LaAgAu$_{4}$Zn$_{2}$ in R$\bar{3}$m, #166 was studied in ML-r2SCAN, where its reflectance at the dip minimum equals 52.6 %.
Within ML-r²SCAN+rVV10, Rb$_{3}$Ag$_{2}$CdCl$_{9}$ in P$\bar{3}$m1, #164 is found to have a reflectance at the dip minimum of 1.1 %.
Within ML-r2SCAN, Nb$_{4}$Au$_{2}$CN in P$\bar{3}$m1, #164 is found to have a reflectance at the dip minimum of 50.8 %.
La$_{2}$TiBi in P4/mmm, #123 was studied in ML-r²SCAN+rVV10, where its reflectance at the dip minimum equals 44.8 %.
ThSbS in P4/nmm, #129 was studied in ML-r²SCAN+rVV10, where its reflectance at the dip minimum equals 28.5 %.
NbRh$_{6}$Al$_{5}$ in Cmmm, #65 was studied in ML-r2SCAN, where its reflectance at the dip minimum equals 43.9 %.
Within ML-r2SCAN, Y$_{3}$Mg$_{3}$PtCuRh in P$\bar{6}$, #174 is found to have a reflectance at the dip minimum of 51.5 %.
La$_{12}$Sc$_{8}$As$_{2}$P$_{3}$S$_{10}$ in C2/m, #12 was studied in ML-r2SCAN, where its reflectance at the dip minimum equals 22.8 %.
Within ML-r2SCAN, K$_{2}$RhZn$_{3}$Ge$_{4}$ in P$\bar{4}$m2, #115 is found to have a reflectance at the dip minimum of 41.7 %.
Y$_{2}$Si$_{6}$AgPd$_{3}$ in R3, #146 was studied in ML-r2SCAN, where its reflectance at the dip minimum equals 46.9 %.
Within ML-r2SCAN, La$_{2}$Ga$_{4}$InAl in P$\bar{3}$m1, #164 is found to have a reflectance at the dip minimum of 56.1 %.
Within ML-r2SCAN, AgSb$_{5}$As$_{4}$ in I4/mmm, #139 is found to have a reflectance at the dip minimum of 79.4 %.